Machine-learning estimates for materials that may not exist (not first-principles results)

LaZrGe3 (P63/mmc) | ML-r2SCAN | elastic constant C33: 162 GPa
Zr11Sn2Ge2Te18 (P21/m) | ML-r2SCAN | optical reflectivity R at 450 nm: 38 %
indium gallium chromium oxide (InGaCr2O6) (R3) | ML-r2SCAN+U | spacing of the two lowest conduction bands in the spin channel of the CBM: 0.3 eV
KInBr3Cl (C2) | ML-r2SCAN+rVV10 shifted to the HSE06 gap | birefringence Δn at long wavelengths: 0.05